Estimates, from a fitted model

Columns: ML-estimated thermal conductivity [W/(m K)]; ML-estimated heat of formation [eV/atom]; ML-estimated Debye temperature [K]; ML-estimated Young modulus [GPa]
BaIn2Te4, 0.75 -0.89 152 34
Zn₃Cs₂Te₄, 0.76 -0.86 153 31
Ba₀.₈₅Co₀.₁₅F₂, 1.7 -3.84 292 66
Cu₃Tl₂O₂, 1.1 -0.51 160 38
NaTl2I3, 0.28 -0.87 109 19
PF3, 1.7 -2.43 160 9
Rb7In3Pd2Se10, 0.57 -1.02 150 24
ZrPIr [F-43m], 7.5 -1.27 361 260
Ru12As5, 4.8 -0.16 336 220
YbCl₃O₉, 1.9 -0.70 247 34
Zn₄Nd₈Ba₅O₂₁, 1.8 -3.16 372 150
Ga₄SrTe₇, 0.68 -0.71 181 41
PtTa₂Se₆, 5.3 -0.73 186 59
Bi₂Pd₂Yb, 14 -0.66 145 58
CaCrH4O6 [C2/c], 2.2 -1.68 376 46
ZnSiSb₂, 13 -0.06 280 80
CdAg₂GeSe₄, 0.55 -0.35 179 40
YbBr2.9Cl0.1, 0.9 -2.07 135 25
CeORuSe₂, 1.7 -1.70 234 90
PrHSeO₅, 1.6 -1.98 353 80
BiRb₉Te₆, 0.53 -1.02 124 18
Hf₀.₇₈Nb₀.₂₂B₂, 80 -1.03 716 542
FeSbTe2O, 1.3 -0.54 183 48
Na₄Te₈HBrO₂₁, 1.1 -1.34 275 55